# Predictions of a model fitted to DFT for possibly hypothetical materials (not calculations)

Task: estimate the ML-r2SCAN, from the Fermi surface result for SrIrIn (space group Pnma).
Answer: average plasma frequency ωp 3.61 eV

Task: estimate the ML-r2SCAN+rVV10 result for GeHg₂Se₄Te₄V (space group P-3m1).
Answer: Drude plasma frequency 1.37 eV

Q: What does ML-DFT-r2SCAN give for TaTiInN (space group Pnma)?
A: The Drude plasma frequency is 3.57 eV.

Task: estimate the ML-DFT-r2SCAN result for Ca₁₂Hf₃Zn (space group P6₃mc).
Answer: Drude plasma frequency 1.39 eV

Q: What does ML-DFT-r2SCAN give for Co₅Hf₃ (space group Pbam)?
A: The Drude plasma frequency is 2.18 eV.

Task: estimate the ML-DFT-r2SCAN result for Zr4CoMg (space group P4/mcc).
Answer: Drude plasma frequency 2.35 eV

Q: What does ML-DFT-r2SCAN give for CoFeNb₂O₉Pd₅ (space group P4/mmm)?
A: The Drude plasma frequency is 2.02 eV.

Task: estimate the ML-r2SCAN+rVV10 result for BiP₂S₃Th₆ (space group C2/m).
Answer: Drude plasma frequency 3.12 eV

Q: What does ML-DFT-r2SCAN give for Cu₁₀Pd₁₄Rh₇Zr₂ (space group Im-3m)?
A: The Drude plasma frequency is 3.53 eV.

Task: estimate the ML-DFT-r2SCAN result for NaCa2Se (space group R-3m).
Answer: Drude plasma frequency 2.76 eV

Task: estimate the ML-DFT-r2SCAN result for Fe3Co4Si (space group I4/mmm).
Answer: Drude plasma frequency 5.68 eV

Q: What does ML-DFT-r2SCAN give for SrCu3Sb2 (space group C2/m)?
A: The Drude plasma frequency is 3.09 eV.